# Predictions of a model fitted to DFT for materials that may not exist (not calculations)

We ran ML-DFT (r2SCAN) on Zr2Ni9La (P4/mmm) and found that its ratio of bulk to shear moduli (K/G) is 2.25.
We ran ML-r2SCAN+rVV10 on ScBiS3 (P21/m) and found that its ratio of bulk to shear moduli (K/G) is 1.92.
When Pd9GeCu2 (P4/mmm) is calculated with ML-DFT (r2SCAN), the ratio of bulk to shear moduli (K/G) is 4.42.
When GaSbO4 (C2/m) is calculated with ML-DFT (r2SCAN), the ratio of bulk to shear moduli (K/G) is 2.23.
When ScCoNiSn (F-43m) is calculated with ML-DFT (r2SCAN), the ratio of bulk to shear moduli (K/G) is 1.71.
We ran ML-DFT (r2SCAN) on Ba3Cu2Ge4 (C2/m) and found that its ratio of bulk to shear moduli (K/G) is 1.62.
We ran ML-r2SCAN+rVV10 on Ca4Eu8Te3Se9 (C2/m) and found that its ratio of bulk to shear moduli (K/G) is 1.56.
When W2Ir3In (Fmm2) is calculated with ML-DFT (r2SCAN), the ratio of bulk to shear moduli (K/G) is 2.13.